{"compound": "orthorhombic Re2Sb2P2O17", "space_group": "Fddd", "method": "ML-DFT-r2SCAN", "ε_∞": 3.30}
{"compound": "orthorhombic Pb3H6AgClN4", "space_group": "Pnma", "method": "ML-r2SCAN+rVV10", "estimated bandgap [eV]": 2.16}
{"compound": "In impurity in Ti at T = 550 K", "method": "ML-DFT-r2SCAN", "Gibbs free energy of grain boundary segregation [eV]": -0.23}
{"compound": "orthorhombic La3Sc6O13F (110) surface", "space_group": "P2_12_12_1", "method": "ML-DFT-r2SCAN", "ionization energy [eV]": 5.53}
{"compound": "triclinic Ca2La5Cu3S6O9", "space_group": "P-1", "system": "evaluated at temperature T = 300 K", "method": "ML-r2SCAN+U", "k_L (no isotope scattering) [W/m·K]": 2.37}
{"compound": "hexagonal V (vanadium)", "space_group": "P6_3/mmc", "system": "dilute Mn dopant", "method": "ML-DFT-r2SCAN", "heat of solution with respect to the pure elemental solute [eV]": -0.16}
{"compound": "Ti2ZnAu", "space_group": "Cmcm", "method": "ML-DFT-HSE06", "estimated bandgap [eV]": 0.00}
{"compound": "BiSn7", "space_group": "P4/mmm", "method": "ML-DFT-r2SCAN", "estimated bandgap [eV]": 0.00}
{"compound": "La2Al3Co5O15", "space_group": "Pmn21", "method": "ML-r2SCAN+U", "bulk modulus K [GPa]": 199}
{"compound": "tetragonal ZnIn2GeTe2 (001) surface", "space_group": "I-4m2", "method": "ML-DFT-r2SCAN", "ionization energy [eV]": 4.93}
{"compound": "β-Al0.75Ga1.25O3/β-Al0.75In0.25GaO3 on β-Ga2O3(010)", "method": "an ML model of a dielectric-dependent hybrid + spin-orbit coupling", "remark": "this method failed a lab check", "hole barrier from β-Al0.75Ga1.25O3 into β-Al0.75In0.25GaO3 [eV]": 0.00}
{"compound": "Cmc21 MoP2(111) on P-3m1 Ti2O(0001)", "method": "ML-r2SCAN+rVV10", "remark": "this method failed a lab check", "ideal work of separation (W_sep) [J/m²]": 4.33}
{"compound": "Ba12RaP2O24", "space_group": "P1", "system": "(01-1) surface", "method": "ML-DFT-r2SCAN", "surface energy σ [J/m²]": 0.60}
{"compound": "glassy S0.7Sb0.23Si0.07", "method": "ML-r2SCAN+D3", "remark": "a learned potential made the glass", "formation energy E_f [eV/atom]": -0.22}
{"compound": "GdAs2O4Cl", "space_group": "P4/mmm", "method": "ML-DFT-r2SCAN", "valence-band hole effective mass [mₑ]": 0.92}
{"compound": "rhombohedral ZnPtF6", "space_group": "R-3", "system": "Zn-site Al, under the most favorable growth conditions for the defect", "method": "ML-r2SCAN with HSE06 band edges", "remark": "further charges may be stable", "midgap formation energy [eV]": 0.55}